Approximate values from a learned model (not first-principles results).

V4Cr2Ga3Fe2B3 (P1) was studied in ML-r²SCAN, where its formation energy equals -0.37 eV per atom.
Within ML-r²SCAN, Pa3CrIn3Ge8O30 (I-4m2) is found to have a bulk modulus of 192 GPa.
Within ML-r2SCAN and r2SCAN+rVV10, CsLiThTe3 (Cmcm) is found to have a static dielectric constant of 11.5.
the Al(111) [Fm-3m]/ZnSe2(100) [Pa-3] contact was studied in ML-r2SCAN+rVV10 with HSE06 band edges (remark: this method failed a lab check), where its electron barrier equals 1.38 eV.